Values estimated by a neural network for materials that may not exist (not simulated directly):

Compound & Space group & Theory & Predicted band gap volume deformation potential [eV] \\
\hline
F28KRb3Sb8 & No. 2 & ML-r²SCAN+rVV10 & 0.63 \\
O5PbTe2 & No. 14 & ML-r²SCAN & 1.71 \\
LaHfO2(AsO4) & Pc & ML-r²SCAN+rVV10 & -2.10 \\
CsGeIO6 & No. 149 & ML-r²SCAN & -3.16 \\
H2LaSeTeY & No. 26 & ML-r²SCAN & 1.47 \\
apatite-type As3ClO12Sr5 & - & ML-r²SCAN & -3.95 \\
Cd4La6O13 & No. 38 & ML-r²SCAN & -0.58 \\
PdS4Sb2 & No. 12 & ML-r²SCAN+rVV10 & 3.25 \\
Ca2Mn5AlFeO13 & Pmc21 & ML-r²SCAN & 0.64 \\
Zn4Cr7SbO16 & P-6m2 & ML-r²SCAN+U & -0.56 \\
In3NbO7 & No. 2 & ML-r²SCAN & -5.48 \\
Ca4Cu5O18Te3 & No. 15 & ML-r²SCAN & 0.09 \\
ordered Hg0.25Cd0.75Te & No. 215 & ML-r²SCAN & -3.10 \\
NbReS6W & No. 11 & ML-r²SCAN & 1.82 \\
K3Li2Ba3Al4O2(YO3)6F & P-62c & ML-r²SCAN & -3.47 \\
BaLa2SO7 & P21/c & ML-r²SCAN & -1.79 \\